# Estimates from a network trained on simulations for known or invented materials (not first-principles results)

ML-r2SCAN gives Ru3Ag3Co2ZnF18 (space group No. 163) an estimated band gap of 0.35 eV.
ML-r2SCAN+U predicts that Cr2HgO4 (space group No. 227) (remark: without LO-TO splitting) has a highest zone-center phonon frequency of 668 cm-1.
ML-r2SCAN gives the Cu_Mg + Mg_Cu antisite pair in CuFe4Mg (space group No. 216) (charge: 0) an energy to exchange two nearby atoms of 0.10 eV.
ML-r2SCAN gives the (110) facet of ordered Ba1.5Sr0.5Si (space group No. 72) (from the bulk band edges) an ionization energy of 2.04 eV.
ML-r2SCAN gives the V_N^0 defect in Ba4LiB3N6 (space group No. 229) (N-rich) a formation energy of 3.81 eV.
ML-r2SCAN gives a neutral Lu vacancy in Lu2O3 (space group P21/m) (Lu-rich) a formation energy of 12.87 eV.
ML-HSE06+SOC predicts that the CdSe/In0.25Ga0.75As0.4375Sb0.5625 interface, (001) orientation, at the in-plane lattice constant of GaSb (remark: this method failed a lab check) has an electron barrier from the first layer into the second of 0.17 eV.
ML-r2SCAN with HSE06 band edges gives Ni3Ge on N-terminated diamond(111) (remark: this method failed a lab check) an electron barrier of 0.85 eV.
ML-r2SCAN predicts that the Pt_Pd + Pd_Pt antisite pair in Pt3PdSc4 (space group No. 123) (charge: 0) has an energy to exchange two nearby atoms of 0.02 eV.
ML-r2SCAN+rVV10 predicts that PdSn2Ba10SN2 (space group No. 225) has an estimated band gap of 0.00 eV.
ML-r2SCAN predicts that a-ZrO2 with a Ta3Bi overlayer (remark: a learned potential made the glass; this method failed a lab check) has an effective work function of 4.11 eV.
ML-r2SCAN gives MoNbTi2 (space group No. 44) a formation energy of -0.03 eV/atom.
ML-r2SCAN predicts that PbPd9AgZn12Sc6 (space group No. 187) has a plasma frequency of 3.70 eV.
ML-r2SCAN+rVV10 gives the monolayer SnSe2/NbN(100) interface a unrelaxed work of separation of 2.34 J/m².
ML-r2SCAN gives MoFeNaO5 (space group No. 82) a formation energy of -1.94 eV/atom.
ML-r2SCAN predicts that K2BaP2O7 (space group P42/mnm) has a formation energy of -2.73 eV/atom.
ML-r2SCAN+rVV10 predicts that C10H14N2O8P2Zn2 (space group No. 14) has a mean electron effective mass of 10.7 m_e.
ML-r2SCAN+rVV10 gives the monolayer PtTe2/Co(10-10) interface a unrelaxed work of separation of 1.63 J/m².
ML-r2SCAN gives MnRb4GeF12 (space group No. 225) a bulk modulus of 24.7 GPa.
ML-r2SCAN+rVV10 predicts that a single cobalt impurity atom in Bi (space group No. 166) has a heat of solution from its element of 2.28 eV.
ML-r2SCAN+rVV10 with HSE06 band edges predicts that the monolayer InSe/Fe(110) interface (remark: this method failed a lab check) has an electron barrier of 0.65 eV.
ML-r2SCAN+rVV10 predicts that amorphous Hf70La21Te9 oxide (remark: a learned potential made the glass) has a formation energy of -3.51 eV/atom.
ML-DD-RSH-CAM predicts that the Cl_S defect in TiBa2S4 (space group No. 62) (remark: further charges may be stable) has a transition level above valence band (+1/0) of 2.40 eV.
ML-r2SCAN gives La6Hf3MoRh5O24 (space group P21/c) (at 300 K) an isotopically pure lattice thermal conductivity of 5.2 W/(m K).
ML-r2SCAN+rVV10 predicts that amorphous B86P14 oxynitride with 33% N (remark: a learned potential made the glass) has a Young's modulus of 67 GPa.
ML-r2SCAN gives GaRh5Cu6 (space group No. 65) a formation energy of -0.07 eV/atom.
ML-r2SCAN gives Ir2Sc2O7 (space group No. 227) a plasma frequency of 1.60 eV.
ML-r2SCAN with HSE06 band edges predicts that ZnO(0001) contacted by Nb3Ir (remark: this method failed a lab check) has an electron barrier of -0.66 eV.
ML-r2SCAN+rVV10 with HSE06 band edges predicts that cubic Fe3Al(100)/orthorhombic AlTaO4(010) (remark: this method failed a lab check) has an electron barrier of 0.81 eV.
ML-r2SCAN+rVV10 gives Fm-3m LiBr(100) on Pnma Sb2Se3(100) (remark: this method failed a lab check) a work of separation of 0.20 J/m².
ML-RPBE predicts that the (12-32) facet of Fe4Ca8SiGe7 (space group No. 160) has an adsorption energy of H by RPBE of -0.57 eV.
ML-r2SCAN+D4 gives the (201) surface of GeTe (space group Pnma) a surface energy of 0.26 J/m2.